an ML model of a dielectric-dependent hybrid + spin-orbit coupling gives β-Al0.25In0.5Ga1.25O3/β-AlGaO3 on β-Ga2O3(−201) (remark: this method failed a lab check) a hole barrier from the first layer into the second of 0.5 eV.

an ML model of a dielectric-dependent hybrid + spin-orbit coupling predicts that YScO3/NaTa0.25Nb0.75O3 on YScO3(001) (remark: this method failed a lab check) has a hole barrier from the first layer into the second of -0.1 eV.

an ML model of a dielectric-dependent hybrid + spin-orbit coupling predicts that the β-Al$_{0.75}$Ga$_{1.25}$O$_{3}$/β-Al$_{0.5}$In$_{0.25}$Ga$_{1.25}$O$_{3}$ heterojunction on β-Al$_{1.5}$Ga$_{0.5}$O$_{3}$(010) (remark: this method failed a lab check) has a hole barrier from the first layer into the second of -0.1 eV.

an ML model of a dielectric-dependent hybrid + spin-orbit coupling predicts that the Y$_{0.5}$Bi$_{0.5}$ScO$_{3}$/K$_{0.5}$Na$_{0.5}$NbO$_{3}$ heterojunction on KNbO$_{3}$(001) (remark: this method failed a lab check) has a hole barrier from the first layer into the second of 0.7 eV.

an ML model of a dielectric-dependent hybrid + spin-orbit coupling predicts that PbTiO3/CaTiO3 on SrHf0.5Ti0.5O3(001) (remark: this method failed a lab check) has a hole barrier from the first layer into the second of 1.0 eV.

an ML model of a dielectric-dependent hybrid + spin-orbit coupling predicts that the β-Al$_{1.5}$In$_{0.25}$Ga$_{0.25}$O$_{3}$/β-Al$_{0.75}$Ga$_{1.25}$O$_{3}$ heterojunction on β-Ga$_{2}$O$_{3}$(−201) (remark: this method failed a lab check) has a hole barrier from the first layer into the second of -0.1 eV.

an ML model of a dielectric-dependent hybrid + spin-orbit coupling gives the Ca$_{0.5}$Pb$_{0.5}$Zr$_{0.5}$Hf$_{0.5}$O$_{3}$/Ba$_{0.5}$Sr$_{0.5}$HfO$_{3}$ heterojunction on SrSnO$_{3}$(001) (remark: this method failed a lab check) a hole barrier from the first layer into the second of 1.5 eV.

an ML model of a dielectric-dependent hybrid + spin-orbit coupling gives the NaSbO$_{3}$/KTa$_{0.75}$Nb$_{0.25}$O$_{3}$ heterojunction on LaAl$_{0.75}$Sc$_{0.25}$O$_{3}$(001) (remark: this method failed a lab check) a hole barrier from the first layer into the second of -0.7 eV.

an ML model of a dielectric-dependent hybrid + spin-orbit coupling gives the LaScO$_{3}$/PbZrO$_{3}$ heterojunction on PbGeO$_{3}$(001) (remark: this method failed a lab check) a hole barrier from the first layer into the second of -0.8 eV.

an ML model of a dielectric-dependent hybrid + spin-orbit coupling predicts that the LaScO$_{3}$/LaAl$_{0.5}$Lu$_{0.5}$O$_{3}$ heterojunction on SrSnO$_{3}$(001) (remark: this method failed a lab check) has a hole barrier from the first layer into the second of -0.2 eV.

an ML model of a dielectric-dependent hybrid + spin-orbit coupling gives the PbTiO$_{3}$/BaTiO$_{3}$ heterojunction on PrScO$_{3}$(001) (remark: this method failed a lab check) a hole barrier from the first layer into the second of 0.8 eV.

an ML model of a dielectric-dependent hybrid + spin-orbit coupling predicts that the Sr$_{0.5}$Pb$_{0.5}$Hf$_{0.75}$Sn$_{0.25}$O$_{3}$/PbHf$_{0.25}$Sn$_{0.75}$O$_{3}$ heterojunction on PbHfO$_{3}$(001) (remark: this method failed a lab check) has a hole barrier from the first layer into the second of 0.1 eV.

an ML model of a dielectric-dependent hybrid + spin-orbit coupling gives the β-AlGaO$_{3}$/β-In$_{0.25}$Ga$_{1.75}$O$_{3}$ heterojunction on β-InLuO$_{3}$(010) (remark: this method failed a lab check) a hole barrier from the first layer into the second of 0.0 eV.

an ML model of a dielectric-dependent hybrid + spin-orbit coupling predicts that the BiScO$_{3}$/PbTiO$_{3}$ heterojunction on LaSc$_{0.75}$In$_{0.25}$O$_{3}$(001) (remark: this method failed a lab check) has a hole barrier from the first layer into the second of -0.3 eV.

an ML model of a dielectric-dependent hybrid + spin-orbit coupling predicts that the β-Al$_{0.75}$In$_{0.5}$Ga$_{0.75}$O$_{3}$/β-Al$_{1.5}$In$_{0.5}$O$_{3}$ heterojunction on β-Ga$_{2}$O$_{3}$(010) (remark: this method failed a lab check) has a hole barrier from the first layer into the second of 0.3 eV.

an ML model of a dielectric-dependent hybrid + spin-orbit coupling gives the BaHf$_{0.5}$Ti$_{0.5}$O$_{3}$/NaTaO$_{3}$ heterojunction on Ba$_{0.5}$Sr$_{0.5}$HfO$_{3}$(001) (remark: this method failed a lab check) a hole barrier from the first layer into the second of -0.1 eV.